Learned estimates of DFT results (not simulated directly):

Mg3Pd4Ti2 (I41/a) by ML-DFT-r2SCAN => reflectivity for light of wavelength 633 nm 57.6 %
YTa2Mo2N7 (C2/m) by ML-DFT-r2SCAN => reflectivity for light of wavelength 450 nm 36.1 %
Ca2PTe5 (Cm) by ML-r2SCAN+rVV10 => Fermi velocity vF (rms) 9.3 ×10⁵ m/s
CoNiCuSi (F-43m) by ML-DFT-r2SCAN => Im ε_inter at ħω = 1 eV 26.7
CsSnSe3 (P-1) by ML-r2SCAN+rVV10 => net magnetization 0.000 μB/atom
CuSb2Mo2F16 (P21/c) by ML-r2SCAN+rVV10 shifted to the HSE06 gap => birefringence at a wavelength of 589 nm 0.075
VCoAl2 (P4/mmm) by ML-DFT-r2SCAN => reflectivity for light of wavelength 633 nm 54.2 %
TlYPd6Se8 (Pm-3) by ML-DFT-r2SCAN => average volume per atom 21.2 Å^3/atom